Predictions of a model fitted to DFT for possibly hypothetical materials.

CaCO3 (P21/c), (001) surface, from the bulk band edges
functional: ML-HSE06 hybrid DFT
ionization potential: 7.45 eV

P21/m NbSe3(001) on P-3m1 SrZn2P2(0001)
functional: ML-r2SCAN+rVV10 with HSE06 band edges
remark: this method failed a lab check
electron barrier: 1.25 eV

melt-quenched amorphous Ga11Ge18Sb8Se63
functional: ML-r2SCAN+D3
remark: a learned potential made the glass
estimated gap without tail states: 1.73 eV

melt-quenched amorphous Si0.95Ba0.05OxNy (N/(N+O) = 0.16)
functional: ML-r2SCAN+rVV10
remark: a learned potential made the glass
Young's modulus: 84 GPa

Pt4Zn3Al (I4/mmm)
functional: ML-r2SCAN+rVV10
shear modulus: 81 GPa

ThO2(110) (fluorite structure) with a Cr(110) overlayer
functional: ML-r2SCAN+rVV10 with HSE06 band edges
electron barrier: 2.03 eV

AuPSi (I-43m, cubic)
functional: ML-r2SCAN meta-GGA
remark: without LO-TO splitting
top optical phonon: 526 cm⁻¹

Br5Ce2CuF6Re (C2, monoclinic)
functional: ML-r2SCAN+rVV10
estimated band gap: 0.26 eV